Calculated results with some random noise added

crystal & space group & system & method & remark & result \\
\hline
monoclinic HfO$_2$ & P2$_1$/c, No. 14 & magnesium–carbon complex (Mg$_{\mathrm{Hf}}$–C$_{\mathrm{O}}$) & approximate hybrid DFT (HSE06) & - & binding energy of the complex (positive if bound) for C$_{\mathrm{O}}$ (q = +2) + Mg$_{\mathrm{Hf}}$ (q = -2) -> (C$_{\mathrm{O}}$–Mg$_{\mathrm{Hf}}$) (q = 0) 2.24 eV \\
alpha-Al$_2$O$_3$ & R$\bar{3}$c, No. 167 & vacancy–yttrium complex (Vac$_{\mathrm{Al}}$–Y$_{\mathrm{Al}}$) & approximate hybrid DFT (HSE06) & the host may rearrange around Y_Al–v_Al(+3); Y_Al–v_Al can rearrange into a lower defect; v_Al(+3) can rearrange into a lower defect; the host may rearrange around v_Al(+3); v_Al can rearrange into a lower defect & binding energy of the complex (positive if bound) for p-type limit, E$_F$ = E$_v$ 0.48 eV \\